At the ML-r2SCAN level, SrMgSn in Pnma shows a shear modulus of 30.7 GPa.

At the ML-r2SCAN level, Cs2BaTiSe5 in P2_1 shows a shear modulus of 8.6 GPa.